Approximate values: calculated results with some random noise added.

Result for Vac_{Si}-mediated As_{Si} diffusion in Si (#227, diamond-cubic, neutral, unpaired electrons: 1), approximate HSE06 hybrid DFT level, highest transition state energy for dopant hopping: 1.20 eV.
The approximate r2SCAN meta-GGA prediction for the highest transition state energy for dopant hopping of vacancy-mediated vanadium diffusion on the zirconium sublattice in ZrN (#225, rock-salt) (remark: The lowest form has the vacancy as far from the guest as the definition allows, so they may repel, and be kept together only by the definition) is about 2.62 eV.
Evaluating the highest transition state energy for dopant hopping for Vac_{O}-mediated Cl_{O} diffusion in Y₃Al₅O₁₂ (#230, garnet, +1 charge state) (remark: At the highest saddle the closed shell isn't the lowest electronic state) with approximate r2SCAN meta-GGA gives about 3.14 eV.
Here the highest transition state energy for dopant hopping for Vac_{O}-mediated N_{O} diffusion in GeO₂ (#152, α-quartz, -1 charge state) (remark: At the highest saddle the closed shell isn't the lowest electronic state) is given by approximate r2SCAN meta-GGA as about 2.91 eV.
Question: For Mo migration by the vacancy mechanism in Ru (P63/mmc, hcp, on Ru's site, paired with a vacancy of Ru), what is the highest transition state energy for dopant hopping in approximate r2SCAN meta-GGA? Answer: 1.26 eV.
The highest transition state energy for dopant hopping for Vac_{Si}-mediated B_{Si} diffusion in NiSi (#62, orthorhombic), according to approximate r2SCAN meta-GGA, is about 0.6 eV.
If you need the highest transition state energy for dopant hopping for B migration by the vacancy mechanism in SiC (P63mc, 4H, on Si's site, paired with a vacancy of Si, charge 0, unpaired electrons: 1), approximate HSE06 hybrid DFT gives about 6.7 eV.
